Machine-learning estimates, not calculations

diamond-cubic Ge (space group Fd3̄m), Se–Bi defect pair (Se_{Ge}–Bi_{Ge})
functional: ML-HSE06
pair binding energy (Fermi level in the middle of the gap, positive means attraction): -0.12 eV